Neural-network predictions for known or invented materials

Formula; Space group; Theory; Energy difference between the first and second conduction bands [eV]
F6 Ge1 In2; R3m; ML-r2SCAN meta-GGA; 1.02
Ga1 Na1 Sb2; P42/mnm; ML-r2SCAN+rVV10; 0.08
Ge9 Ir2 Si1 Te18; P-1; ML-r2SCAN+rVV10; 0.17
Ba5 O2 Sb2; P4/mmm; ML-r2SCAN+rVV10; 0.36
Ac3 O10 Pb4 Y1; Cm; ML-r2SCAN meta-GGA; 0.72
Tl2AgNbS4; P21/c; ML-r2SCAN+rVV10; 0.01
Ce1 Se4 Tl2 Y1; P2/m; ML-r2SCAN+rVV10; 0.02
B3 H5 O8 Sr1; Pc; ML-r2SCAN meta-GGA; 1.06
Cl6 I12 K13 Li2 Sc1; C2/m; ML-r2SCAN+rVV10; 0.05
LuRhO3 perovskite; -; ML-r2SCAN meta-GGA; 0.00
H38C26N2O3; C2/m; ML-r2SCAN+rVV10; 0.12
P3 Sm1 Zn3; P63/mmc; ML-r2SCAN meta-GGA; 0.10
F6 In2 Zr1; Amm2; ML-r2SCAN meta-GGA; 0.65
Ga4 S4 Sb3 Sr1 Te9 Tl1; C2/c; ML-r2SCAN+rVV10; 0.05
C16H22N2O4S; P1; ML-r2SCAN+rVV10; 0.52
As2 H1 O6 P1; P21/c; ML-r2SCAN+rVV10; 0.03
Ga1 Nb1 O1 Te3; P63mc; ML-r2SCAN meta-GGA; 0.08
Ca2 O4 Pt1; Cmce; ML-r2SCAN meta-GGA; 0.29
As1 F5 Sn1; Pbcm; ML-r2SCAN meta-GGA; 0.06
Sr2Cd6Co3Au3O14; P-1; ML-r2SCAN meta-GGA; 0.41
Cs3 F5 O1 Ti1; I4mm; ML-r2SCAN meta-GGA; 0.14
H6 K2 Na1 Rh1; P-3m1; ML-r2SCAN meta-GGA; 1.03
(H5O2)2(SO4); P-421c; ML-r2SCAN+rVV10; 1.81
Na2 Sn1 Te4 Tl2; Ibam; ML-r2SCAN meta-GGA; 0.75